# Values estimated by a neural network for real and hypothetical materials (not calculations)

Task: estimate the ML-r2SCAN+rVV10 and r2SCAN result for strontium arsenide (SrAs) (space group P$\bar{6}$2m, hexagonal).
Answer: square of the largest thickness-shear coupling factor k 0.4 %

Q: What does ML-r2SCAN meta-GGA give for MgKIO$_{6}$ (space group P312, trigonal)?
A: The square of the largest thickness-shear coupling factor k is 0.5 %.

Task: estimate the ML-r2SCAN+rVV10 and r2SCAN result for SnInAsS (space group P3m1, trigonal).
Answer: square of the largest thickness-shear coupling factor k 1.3 %

Task: estimate the ML-r2SCAN meta-GGA result for ZnB4As4Se (space group R3m).
Answer: square of the largest thickness-shear coupling factor k 0.5 %

Q: What does ML-r2SCAN meta-GGA give for zinc indium oxide (Zn$_{2}$In$_{2}$O$_{5}$) (space group R3m, rhombohedral)?
A: The square of the largest thickness-shear coupling factor k is 0.4 %.

Q: What does ML-r2SCAN meta-GGA give for the Ta-Co-Pb compound TaCoPb (space group F$\bar{4}$3m, cubic)?
A: The square of the largest thickness-shear coupling factor k is 12.4 %.

Task: estimate the ML-r2SCAN+U and HSE06 result for nickel aluminate (space group P4$_{1}$22, tetragonal).
Answer: square of the largest thickness-shear coupling factor k 0.0 %

Task: estimate the ML-r2SCAN meta-GGA result for zirconium tin oxide (Zr$_{3}$SnO$_{8}$) (space group P$\bar{4}$3m, cubic).
Answer: square of the largest thickness-shear coupling factor k 36.4 %

Q: What does ML-r2SCAN meta-GGA give for sodium zinc oxide (Na$_{2}$Zn$_{2}$O$_{5}$) (space group Pna2$_{1}$, orthorhombic)?
A: The square of the largest thickness-shear coupling factor k is 3.0 %.

Task: estimate the ML-r2SCAN meta-GGA result for iridium bismuth sulfide (IrBiS) (space group P2$_{1}$3, cubic).
Answer: square of the largest thickness-shear coupling factor k 0.0 %

Q: What does ML-r2SCAN and HSE06 give for VKP$_{2}$Se$_{7}$ (space group C2, monoclinic)?
A: The square of the largest thickness-shear coupling factor k is 8.8 %.

Q: What does ML-r2SCAN+rVV10 and r2SCAN give for Ge$_{2}$O$_{7}$Se (space group Pmn2$_{1}$, orthorhombic)?
A: The square of the largest thickness-shear coupling factor k is 6.0 %.

Q: What does ML-r2SCAN meta-GGA give for Na$_{2}$Si$_{6}$Ge$_{3}$O$_{8}$ (space group Ima2, orthorhombic)?
A: The square of the largest thickness-shear coupling factor k is 4.5 %.

Q: What does ML-r2SCAN meta-GGA give for Zn$_{2}$Si$_{2}$As$_{3}$P (space group C2, monoclinic)?
A: The square of the largest thickness-shear coupling factor k is 0.1 %.

Q: What does ML-r2SCAN and HSE06 give for lanthanum cobalt lead selenide (La$_{3}$CoPbSe$_{7}$) (space group P6$_{3}$, hexagonal)?
A: The square of the largest thickness-shear coupling factor k is 9.6 %.

Task: estimate the ML-r2SCAN+rVV10 and r2SCAN result for aluminum sulfide (AlS$_{2}$) (space group P1, triclinic).
Answer: square of the largest thickness-shear coupling factor k 4.9 %